Surrogate-model predictions

RbHoO₂(0001) (R3̄m) grown on SrZrO₃(110) (Pm3̄m) by ML-r²SCAN+rVV10 -> separation work 0.26 J m-2
Nb₅Se₄(100) (I4/m) grown on Co₂MnSi(110) (Fm3̄m) by ML-r²SCAN+rVV10 -> separation work 1.24 J m-2
SrAu₂O₄(112) (I4₁/a) grown on ScAuSn(110) (F4̄3m) by ML-r²SCAN+rVV10 -> separation work 3.44 J m-2
Co(0001) bonded to Al₂SiO₅(001) by ML-r²SCAN+rVV10 (remark: this method failed a lab check: a work of adhesion's change between two substrates) -> ideal work of separation (W_sep) 1 J m-2